ML-r2SCAN meta-GGA predicts that B4 Ba1 O11 Ra1 Sc2 (P1, triclinic) has a static permittivity of 11.8.
ML-r2SCAN meta-GGA predicts that Ba1 Bi2 Ga2 O7 (P4_2/mnm, tetragonal) has a static permittivity of 14.4.